Approximate values: calculated results with some random noise added.

For reference, the approximate HSE06 hybrid DFT energy of segregation to the interface from within In0.5Al0.5As for interfacial Se occupying As or P lattice sites in the In0.5Al0.5As/InP(001) heterostructure (sheet concentration of 1.43×10¹⁴ atoms/cm²) is about -0.07 eV.
With exchange and correlation described by approximate PBE0, the (+1/-1) thermodynamic transition level above the valence band edge for the P–Ge complex (P_Si–Ge_Si) in alpha-quartz silica (remark: the host may rearrange around Ge_Si–P_Si(-1)) is 5.9 eV.
The approximate r2SCAN meta-GGA data give the partitioning energy (bulk Si0.75Ge0.25 minus bulk Si) for Cl_i at the Si0.75Ge0.25/Si(110) heterointerface (sheet concentration of 1.19×10¹⁴ atoms/cm²) (remark: the alloy is an ordered stand-in) as 0.04 eV.
With approximate HSE06 hybrid DFT, the migration barrier in all three dimensions for Au_i migration in zinc-blende ZnS (F-43m, singly positive) is 0.47 eV.
When Ni with Si in solid solution (750 K) is treated with approximate r2SCAN meta-GGA, the Gibbs energy of GB segregation is -0.31 eV.
Within the approximate r2SCAN meta-GGA approximation, the energy change on moving the impurity from the main interface site to the As site in the bulk of In0.5Al0.5As for interfacial C occupying As or P lattice sites in the In0.5Al0.5As/InP(001) heterostructure (sheet concentration of 1.43×10¹⁴ atoms/cm²) takes the value -0.2 eV.
In this work, the partitioning energy (bulk Si minus bulk Si0.75Ge0.25) for H as an interstitial at the interface of Si on Si0.75Ge0.25(001) (1.66×10¹⁴ per cm²) (remark: the alloy is an ordered stand-in) at the approximate r2SCAN meta-GGA level is -0.12 eV.
Checked the approximate HSE06 hybrid DFT (+2/+1) thermodynamic transition level above the valence band edge for the vacancy–Ga complex (V_In–Ga_Zn) in IGZO (P2/m, atomically ordered alloy) (remark: Ga_Zn–v_In(+2) can rearrange into a lower defect; the host may rearrange around Ga_Zn–v_In(+2); a lower state of Ga_Zn–v_In(+2) may be missing; the host may rearrange around Ga_Zn–v_In(+1); Ga_Zn–v_In can rearrange into a lower defect) and got 0.57 eV.
Approximate r2SCAN meta-GGA | the Ti–Se complex (Ti_Mo–Se_S) in 2H-molybdenum disulfide (P63/mmc) | ΔE relative to the closest pair (lowest found, q = -2, d = 3.98 Å) | about -0.2 eV
Within approximate r2SCAN+rVV10 with HSE06 band edges, the valence band lineup (Mg2SiO4 measured from BAs) for the Pnma Mg2SiO4(010)/F-43m BAs(110) interface comes to -3.95 eV.
The unrelaxed W_sep for monolayer SnS on Pd(100) (remark: the sheet didn't stay whole), according to approximate r2SCAN+rVV10, is 3.02 J/m².
Density functional theory with approximate HSE06 hybrid DFT puts the migration barrier in all three dimensions for He_i migration in diamond-cubic germanium (Fd-3m, net charge 0) at about 0.62 eV.
Method: approximate r2SCAN+rVV10; property: work of separation (WoS); structure: F-43m GaSb(100) on P4/nmm SnO(001); value: about 0.39 J/m².
Based on approximate HSE06 hybrid DFT, the binding energy E_b for neutral pair from neutral constituents (energy released on pairing) for P on Ge's site next to Sn on Ge's site in diamond-cubic Ge (Fd-3m) is estimated at 0.0 eV.
The approximate r2SCAN+rVV10 with HSE06 band edges valence band lineup (SnSe2 measured from BiOI) for a vertical BiOI/SnSe2 heterostructure of monolayers (remark: this method failed a lab check: barrier for holes) is about -0.2 eV.
When diffusion of the Ca_Sc-V_Sc complex in bixbyite scandium oxide (Ia-3, net charge -4) (remark: The guest and the vacancy have formal charges of one sign, so they may repel, and be kept together only by the definition) is treated with approximate r2SCAN meta-GGA, the highest TS energy among impurity hops is about 1.88 eV.
Approximate HSE06 with spin–orbit coupling impurity segregation energy from the bulk for B at film void site 3 (neighbors Ti ×1, Ge ×2, Si ×1) in a-Ti0.50(Si,Ge)0.50/Si0.5Ge0.5 contact stack sample #4: -0.89 eV.
The approximate r2SCAN meta-GGA data give the binding energy E_b for N_O^-1 + V_O^+1 ⇌ (N_O–V_O)^0 (energy released on pairing) for the vacancy–N complex (V_O–N_O) in rhombohedral lanthanum aluminate as 0.36 eV.
